Surrogate-model predictions

formula	method	remark	work of separation [J/m^2]
hexagonal Tc(0001) on trigonal TiSe2(0001)	surrogate r²SCAN+rVV10	-	1.65
hexagonal NbN(10-10) on palmierite-type Ba3V2O8(0001)	surrogate r²SCAN+rVV10	this method failed a lab check: work of separation	0.48
I4/mmm TiH2(101) on Pnma YScO3(110)	surrogate r²SCAN+rVV10	this method failed a lab check: work of separation	1.35
Ce(111) in contact with Pd2Si(10−11)	surrogate r²SCAN+rVV10	this method has passed no lab check, and failed one on pairs that react	3.05
hexagonal Co(0001) on L12 ScRh3(100)	surrogate r²SCAN+rVV10	-	4.15
orthorhombic Ni3B(001) on monoclinic TiO(201)	surrogate r²SCAN+rVV10	-	3.41
hexagonal BeO(0001)A on cubic CdTe(111)B	surrogate r²SCAN+rVV10	-	0.66
B2 HoRh(111) on hexagonal Sc5Si3(0001)	surrogate r²SCAN+rVV10	-	3.61
γ-AgI(110) on monoclinic HgCdO2(100)	surrogate r²SCAN+rVV10	-	0.55
fluorite-type PtIn2(110) on bcc Mo(100)	surrogate r²SCAN+rVV10	-	3.1
B2 TiTc(111) on cubic AlP(111)B	surrogate r²SCAN+rVV10	this method failed a lab check: work of separation	3.85
β-W(100) on ferroelectric orthorhombic HfO2(100)	surrogate r²SCAN+rVV10	this method failed a lab check: work of separation	2.74